Values estimated by a neural network for known or invented materials (not simulated directly):

## NbC/Si (001)
ML-r2SCAN with HSE06 band edges results
remark: this method failed a lab check
n-type Schottky barrier height: 0.4 eV